Estimates, from a fitted model

For each compound: ML-estimated electron affinity χ [eV]; ML-estimated thermal conductivity [W/(cm K)]; ML-estimated Debye characteristic temperature [kelvin]; ML-estimated formation enthalpy [eV/atom]
Sr3Bi2O6 = 1.48, 0.0158, 272, -2.27
NI3 = 4.19, 0.0111, 102, 0.35
LiAl3I9Cl19 = 4.73, 0.0069, 129, -0.92
Eu2S3 = 3.82, 0.0192, 264, -2.18